Surrogate-model predictions

Formula & Symmetry & Case & Method & Complex binding energy (B_Hf^+1 + Sc_Hf^-1 ⇌ (B_Hf–Sc_Hf)^0, positive if bound) [eV] \\
\hline
monoclinic HfO2 & P21/c & B on Hf's site next to Sc on Hf's site & ML-estimated DFT-HSE06 & 1.04 \\